Machine-learning estimates, not calculations

## Pm-3m SrHg(100) on P21/c Ca3WO6(010)
ML-r2SCAN+rVV10 results
remark: this method failed a lab check: work of separation
work of separation: 1.41 J/m²

## α-Pt$_{2}$Si(101)/cubic Ag$_{2}$O(100) junction
ML-r2SCAN+rVV10 results
remark: this method failed a lab check: work of separation
work of separation: 2.01 J/m²

## Al(001) deposited on anti-anatase-structured Mo$_{2}$N(001)
ML-r2SCAN+rVV10 results
remark: this method has passed no lab check, and failed one on pairs that react
work of separation: 2.91 J/m²

## Fddd TiGe2(111) on Cc Cu2SiS3(010)
ML-r2SCAN+rVV10 results
remark: this method failed a lab check: work of separation
work of separation: 1.05 J/m²

## TaN(11-20) [P-6m2]/monoclinic TaSb$_{2}$(001) junction
ML-r2SCAN+rVV10 results
work of separation: 4.2 J/m²

## I4/mmm K2UO4(001) on Fm-3m TbN(100)
ML-r2SCAN+rVV10 results
work of separation: 0.6 J/m²

## P63/mcm Hf5Ge3(10-10) on Cmcm InPO4(001)
ML-r2SCAN+rVV10 results
remark: this method failed a lab check: work of separation
work of separation: 3.1 J/m²

## hexagonal Co(0001)/wurtz-stannite Cu$_{2}$HgSiSe$_{4}$(010) junction
ML-r2SCAN+rVV10 results
remark: this method failed a lab check: work of separation
work of separation: 1.56 J/m²

## Pm-3m MgAg(110) on Pm-3m SrMg(111)
ML-r2SCAN+rVV10 results
work of separation: 1.46 J/m²

## orthorhombic AlO$_{2}$H(100)/tetragonal Ba$_{2}$ZnN$_{2}$(110) junction
ML-r2SCAN+rVV10 results
work of separation: 0.81 J/m²

## orthorhombic Cu$_{2}$SnTe$_{3}$(010)/rhombohedral RbTmO$_{2}$(10-14) junction
ML-r2SCAN+rVV10 results
remark: this method failed a lab check: work of separation
work of separation: 0.47 J/m²

## cubic Mg$_{3}$NF$_{3}$(100)/tetragonal Cs$_{2}$HgO$_{2}$(001) junction
ML-r2SCAN+rVV10 results
work of separation: 1.47 J/m²

## Fm-3m ZrN(100) on P42/mnm ZnF2(110)
ML-r2SCAN+rVV10 results
remark: this method failed a lab check: work of separation
work of separation: 1.49 J/m²

## R-3m B6P(01-12) on Fd-3m ZnFe2O4(111)
ML-r2SCAN+rVV10 results
work of separation: 1.92 J/m²

## hexagonal Hf(0001)/hexagonal Ru(0001) junction
ML-r2SCAN+rVV10 results
work of separation: 5.42 J/m²

## bcc Na(110)/trigonal GeO$_{2}$(10-11) junction
ML-r2SCAN+rVV10 results
remark: this method failed a lab check: work of separation
work of separation: 2.28 J/m²

## hexagonal Pt$_{2}$Si$_{3}$(0001)/monoclinic Lu$_{2}$SiO$_{5}$(10-1) junction
ML-r2SCAN+rVV10 results
remark: this method failed a lab check: work of separation
work of separation: 1.02 J/m²

## CoAl(110) deposited on orthorhombic perovskite-structured LaInO$_{3}$(010)
ML-r2SCAN+rVV10 results
remark: this method failed a lab check: a work of adhesion's change between two substrates
work of separation: 2.37 J/m²

## cubic LiZn(111)/orthorhombic Ni$_{2}$Ge(101) junction
ML-r2SCAN+rVV10 results
work of separation: 2.01 J/m²

## cubic CoGa(110)/monoclinic ZrTe$_{3}$(001) junction
ML-r2SCAN+rVV10 results
work of separation: 1.52 J/m²

## cubic LaSn$_{3}$(100)/orthorhombic TiP$_{2}$S$_{6}$(110) junction
ML-r2SCAN+rVV10 results
remark: this method failed a lab check: work of separation
work of separation: 1.22 J/m²

## AlB2-type YbSi$_{2}$(10-11)/cubic SrHg(111) junction
ML-r2SCAN+rVV10 results
work of separation: 1.24 J/m²

## bcc W(111)/hexagonal Zr$_{3}$Al$_{3}$C$_{5}$(0001) junction
ML-r2SCAN+rVV10 results
work of separation: 3.27 J/m²

## spinel MgSc$_{2}$S$_{4}$(100)/tetragonal SrMoO$_{4}$(001) junction
ML-r2SCAN+rVV10 results
work of separation: 0.85 J/m²

## cubic Fe(110)/rhombohedral InGaZnO$_{4}$(11-20) junction
ML-r2SCAN+rVV10 results
remark: this method failed a lab check: work of separation
work of separation: 2.12 J/m²

## Fm-3m Mg2Si(110) on F-43m AlSb(110)
ML-r2SCAN+rVV10 results
work of separation: 1.67 J/m²

## Cmcm HfSi2(021) on Pm-3m RuAl(100)
ML-r2SCAN+rVV10 results
work of separation: 5.86 J/m²

## Fm-3m NdTe(100) on Fm-3m CeO2(111)
ML-r2SCAN+rVV10 results
remark: this method failed a lab check: work of separation
work of separation: 1.46 J/m²

## L12 NbRh$_{3}$(100)/tetragonal BaWO$_{4}$(001) junction
ML-r2SCAN+rVV10 results
remark: this method failed a lab check: work of separation
work of separation: 1.69 J/m²

## Pm-3m PrB6(111) on Pnnm RuP2(001)
ML-r2SCAN+rVV10 results
remark: this method failed a lab check: work of separation
work of separation: 2.23 J/m²

## monoclinic NdSe$_{2}$(100)/cubic PbS(100) junction
ML-r2SCAN+rVV10 results
work of separation: 0.83 J/m²

## Pm-3m CuAu3(111) on Pnna BiNbO4(010)
ML-r2SCAN+rVV10 results
remark: this method failed a lab check: work of separation
work of separation: 0.54 J/m²